Mo₄MnSe₈(310) (F4̄3m, #216) / ML-r2SCAN / predicted E_gap at the surface: 0.29 eV
RbCN(100) (Pmmn, #59) / ML-r2SCAN / predicted E_gap at the surface: 5.51 eV
Se₂O₃F₂(001) (P1̄, #2) / ML-r2SCAN+rVV10 / predicted E_gap at the surface: 4.04 eV
MgGeN₂(010) (P2₁/c, #14) / ML-r2SCAN / predicted E_gap at the surface: 2.66 eV
Y₃LaS₆(301̄) (P2₁/m, #11) / ML-r2SCAN / predicted E_gap at the surface: 0.89 eV
SnHfO₄(010) (Cmmm, #65) / ML-r2SCAN / predicted E_gap at the surface: 2.41 eV
C₁₀H₈ClSnN₃O₂(011̄) (P1̄, #2) / ML-r2SCAN+rVV10 / predicted E_gap at the surface: 2.11 eV
SiO₂(101̄2) (P6̄2c, #190) / ML-r2SCAN+U / predicted E_gap at the surface: 3.32 eV
TlPSe24S9 (P1), (100) surface / ML-r2SCAN+rVV10 / predicted E_gap at the surface: 1.41 eV
YOF(001) (P2₁/m, #11) / ML-r2SCAN / predicted E_gap at the surface: 5.03 eV
MgFeSi2O6 (C2/c), (110) surface / ML-r2SCAN+U / predicted E_gap at the surface: 2.77 eV
TmOF(001) (P4/nmm, #129) / ML-r2SCAN (remark: 4f levels left out) / predicted E_gap at the surface: 5.25 eV
CaSeO₄(101) (I4₁/amd, #141) / ML-r2SCAN / predicted E_gap at the surface: 4.40 eV
ZnNiO3 (R-3), (0001) surface / ML-r2SCAN+U / predicted E_gap at the surface: 1.32 eV
CrVO4-type VFeO₄(112) / ML-r2SCAN+U / predicted E_gap at the surface: 2.13 eV
SnAgY₃S₇(112̄0) (P6₃, #173) / ML-r2SCAN+rVV10 / predicted E_gap at the surface: 1.59 eV
Nb₂K₃Br₉(101̄1) (P6₃/mmc, #194) / ML-r2SCAN+rVV10 / predicted E_gap at the surface: 0.50 eV
FeIn2(PO4)3 (C2), (10-1) surface / ML-r2SCAN+U / predicted E_gap at the surface: 2.37 eV
EuRa₂SbO₆(211) (Fm3̄m, #225) / ML-r2SCAN / predicted E_gap at the surface: 0.16 eV
SbOBr (P21/c), (100) surface / ML-r2SCAN / predicted E_gap at the surface: 2.99 eV
Mo₂V₂O₁₁(0001) (R3̄m, #166) / ML-r2SCAN / predicted E_gap at the surface: 1.14 eV
GdH₃(112̄0) (P6₃cm, #185) / ML-r2SCAN / predicted E_gap at the surface: 0.38 eV
GaAsO3 (R3m), (0001) surface / ML-r2SCAN / predicted E_gap at the surface: 3.28 eV
Mg₂AsN₃(100) (Cmc2₁, #36) / ML-r2SCAN / predicted E_gap at the surface: 2.99 eV